ML estimates for known or invented materials:

ML-r2SCAN+SOC predicts that K2SCl2F4 [I4/mmm] has a spin-splitting coefficient α_VB of 0.000 eV Å.
ML-r2SCAN+SOC predicts that Ca3GeI8 [R-3m] has a spin-splitting coefficient α_VB of 0.000 eV Å.
ML-r2SCAN+SOC gives Li2Te2O7 [No. 74] a spin-splitting coefficient α_VB of 0.000 eV Å.
ML-r2SCAN+SOC predicts that RaPt(AsO4)2 [No. 147] has a spin-splitting coefficient α_VB of 0.000 eV Å.
ML-r2SCAN+SOC predicts that Sc3SbSe6 [P21/m] has a spin-splitting coefficient α_VB of 0.000 eV Å.
ML-r2SCAN+SOC predicts that MgZrO3 [R-3] has a spin-splitting coefficient α_VB of 0.000 eV Å.
ML-r2SCAN+SOC predicts that KLa(TeO3)2 [Pnma] has a spin-splitting coefficient α_VB of 0.000 eV Å.
ML-r2SCAN+SOC predicts that C8H10Cl3SbTi [No. 2] has a spin-splitting coefficient α_VB of 0.000 eV Å.
ML-r2SCAN+SOC gives LuTlWO6 [No. 163] a spin-splitting coefficient α_VB of 0.000 eV Å.
ML-r2SCAN+SOC gives Sr2HgAs2 [Cmc21] a spin-splitting coefficient α_VB of 0.273 eV Å.
ML-r2SCAN+SOC predicts that HgGe(AsO4)2 [C2/m] has a spin-splitting coefficient α_VB of 0.000 eV Å.
ML-r2SCAN+SOC gives K4(H3NbO4)(HSO4)2(SO4) [No. 2] a spin-splitting coefficient α_VB of 0.000 eV Å.
ML-r2SCAN+SOC gives Sn(OH)Br [No. 12] a spin-splitting coefficient α_VB of 0.000 eV Å.
ML-r2SCAN+SOC gives Rb2AgVSe4 [No. 70] a spin-splitting coefficient α_VB of 0.000 eV Å.
ML-r2SCAN+SOC predicts that BeBH4 [No. 12] has a spin-splitting coefficient α_VB of 0.000 eV Å.
ML-r2SCAN+SOC gives ScAgW2O8 [No. 12] a spin-splitting coefficient α_VB of 0.000 eV Å.
ML-r2SCAN+SOC predicts that C14H24Nb6O12S2Zn [No. 2] has a spin-splitting coefficient α_VB of 0.000 eV Å.
ML-r2SCAN+SOC predicts that Mg6Sn2PF [Fm-3m] has a spin-splitting coefficient α_VB of 0.000 eV Å.
ML-r2SCAN+SOC predicts that SrCd4O5 [No. 87] has a spin-splitting coefficient α_VB of 0.000 eV Å.
ML-r2SCAN+SOC predicts that SrBaSiO4 [No. 11] has a spin-splitting coefficient α_VB of 0.000 eV Å.
ML-r2SCAN+SOC predicts that Cs7LiSb14N2 [No. 2] has a spin-splitting coefficient α_VB of 0.000 eV Å.
ML-r2SCAN+SOC predicts that P3Co(CN)6 [No. 162] has a spin-splitting coefficient α_VB of 0.000 eV Å.
ML-r2SCAN+SOC predicts that Sc4GeO8 [No. 62] has a spin-splitting coefficient α_VB of 0.000 eV Å.
ML-r2SCAN+SOC gives CaHfNi2Sb2 [No. 115] a spin-splitting coefficient α_VB of 0.143 eV Å.